BeP2 (C2/c); ML-HSE06 with spin-orbit coupling where it matters, averaged at 300 K, over all directions; mean hole mass in HSE06 0.42 mₑ
La₃Ta on a-Al₂O₃; ML-DFT-r2SCAN (remark: a learned potential made the glass); unrelaxed work of separation 3.13 J/m²
SiTi₈ (Cm); ML-r2SCAN, quasi-harmonic to first order; mean linear thermal expansion at 300 K by r2SCAN 8.2 10⁻⁶/K
glassy Hf-P-O-N (cation ratio Hf:P = 89:11, N/(N+O) = 0.66); ML-r2SCAN with HSE06's shift (remark: a learned potential made the glass; this method failed a lab check); estimated Tauc gap 3.08 eV